Calculated results with some random noise added

| Formula | Symmetry | System | Theory | Remark | Result |
|---|---|---|---|---|---|
| β-Ga2O3 | C2/m | S on O's site next to interstitial Li | approximate HSE06 | - | binding energy evaluated at mid-gap 0.11 eV |
| monoclinic HfO2 | - | La_Hf substitution next to Lu on the Hf site | approximate HSE06 | the host may rearrange around La_Hf–Lu_Hf(0) | E_B (neutral) 1.4 eV |
| wurtzite AlN | - | nearest-neighbour configuration of the Zn_Al substitutional defect and Ga occupying one Al site | approximate HSE06 | - | equilibrium binding energy at the conduction band's bottom 0.25 eV |
| monoclinic ZrO2 | - | F on O's site next to Si on Zr's site | approximate HSE06 | some electrons of Si_Zr(-2) may be the host's own | binding energy (positive if they attract) (F_O(+1) + Si_Zr(-2) → F_O–Si_Zr(-1)) 0.57 eV |
| wurtzite GaN | - | Si substituting for Ga in the first coordination shell of the Zn-on-Ga substitution | approximate HSE06 | - | binding energy for all-neutral constituents 3.42 eV |
| 4H-SiC | - | As_Si-N_C pair | approximate HSE06 | - | energy gain upon As_Si(+1) + N_C(+1) + 2 e⁻ → As_Si–N_C(0) 1.82 eV |